1. Ca2MgSi2O7 [P-421m], (001) surface, from the bulk band edges: ML-r²SCAN E_vac − E_VBM 3.84 eV